Machine-learning estimates, not calculations

estimated HSE06 hybrid DFT predicts that the H-F pair (Hᵢ–Fᵢ) in hafnium oxide (space group Pca2₁) has an association energy (positive means attraction) for Fᵢ⁰ + Hᵢ⁺¹ ⇌ (Fᵢ–Hᵢ)⁺¹ of 0.2 eV.

ML-predicted HSE06 hybrid DFT gives In on Ga's site next to interstitial K in beta-Ga2O3 (space group C2/m) an association energy (positive means attraction) for In_{Ga}⁰ + Kᵢ⁺¹ ⇌ (In_{Ga}–Kᵢ)⁺¹ of 0.06 eV.

ML-predicted HSE06 hybrid DFT predicts that In on Al's site next to La on Al's site in alpha-Al2O3 (space group R-3c) has an association energy (positive means attraction) for In_{Al}⁻² + La_{Al}⁰ ⇌ (In_{Al}–La_{Al})⁻² of 0.55 eV.

ML-estimated HSE06 hybrid DFT predicts that the Na-K pair (Naᵢ–Kᵢ) in α-quartz silica (space group P3₂21) has an association energy (positive means attraction) for Kᵢ⁻¹ + Naᵢ⁺¹ ⇌ (Kᵢ–Naᵢ)⁰ of 1.94 eV.

surrogate HSE06 hybrid DFT gives the C-Ag pair (C_{O}–Ag_{Zn}) in zinc oxide an association energy (positive means attraction) for Fermi level at the valence band maximum of 2.93 eV.

ML-estimated HSE06 hybrid DFT gives the K-Ag pair (K_{Zr}–Ag_{Zr}) in ordered Hf₀.₅Zr₀.₅O₂ (space group Pc) (ordered mixed crystal) an association energy (positive means attraction) for neutral defects of 1.51 eV.

surrogate HSE06 hybrid DFT gives Hf on Al's site next to interstitial Na in wurtzite AlN (space group P63mc) an association energy (positive means attraction) for Hf_{Al}⁻¹ + Naᵢ⁺¹ ⇌ (Hf_{Al}–Naᵢ)⁰ of 1.3 eV.

ML-HSE06 hybrid DFT predicts that the Sr-Sn pair (Sr_{In}–Sn_{Ga}) in IGZO (space group P2/m) (ordered mixed crystal) has an association energy (positive means attraction) for Sn_{Ga}⁺¹ + Sr_{In}⁻¹ ⇌ (Sn_{Ga}–Sr_{In})⁰ of 0.3 eV.